* bilayer CrSBr: ML-r2SCAN+rVV10 (remark: this method failed a lab check) work of separation W_sep 0.239 J/m^2
* bilayer Zr5P2Hf4: ML-r2SCAN+rVV10 (remark: this method failed a lab check) work of separation W_sep 0.399 J/m^2
* VSe2Br2 (2L): ML-r2SCAN+rVV10 (remark: this method failed a lab check) work of separation W_sep 0.229 J/m^2
* TiBr (2L): ML-r2SCAN+rVV10 (remark: this method failed a lab check) work of separation W_sep 0.251 J/m^2
* Hf5As2Te4 (2L): ML-r2SCAN+rVV10 (remark: this method failed a lab check) work of separation W_sep 0.381 J/m^2
* ScOBr (2L): ML-r2SCAN+rVV10 (remark: this method failed a lab check) work of separation W_sep 0.213 J/m^2
* ScOF (2L): ML-r2SCAN+rVV10 (remark: this method failed a lab check) work of separation W_sep 0.376 J/m^2
* SnH (2L): ML-r2SCAN+rVV10 (remark: this method failed a lab check) work of separation W_sep 0.279 J/m^2
* bilayer ThTeSe: ML-r2SCAN+rVV10 (remark: this method failed a lab check) work of separation W_sep 0.295 J/m^2
* RhGeTe3 (2L): ML-r2SCAN+rVV10 (remark: this method failed a lab check) work of separation W_sep 0.373 J/m^2
* bilayer Hf5P2Se4: ML-r2SCAN+rVV10 (remark: this method failed a lab check) work of separation W_sep 0.386 J/m^2
* bilayer Ca3Cu2O4Cl2: ML-r2SCAN+rVV10 (remark: this method failed a lab check) work of separation W_sep 0.323 J/m^2
* bilayer LiNbCl6: ML-r2SCAN+rVV10 (remark: this method failed a lab check) work of separation W_sep 0.215 J/m^2
* bilayer TaMoSe4: ML-r2SCAN+rVV10 (remark: this method failed a lab check) work of separation W_sep 0.368 J/m^2
* PdCl2O6 (2L): ML-r2SCAN+rVV10 (remark: this method failed a lab check) work of separation W_sep 0.300 J/m^2
* NbTe2I2 (2L): ML-r2SCAN+rVV10 (remark: this method failed a lab check) work of separation W_sep 0.238 J/m^2